According to ML-DFT-r2SCAN, the BaGdMoNaO6 (211) surface [F-43m] has a valence band maximum below the vacuum level of 5.09 eV. According to ML-DFT-r2SCAN, the Ca7IrN6 (011) surface [Ibam] has a valence band maximum below the vacuum level of 2.40 eV.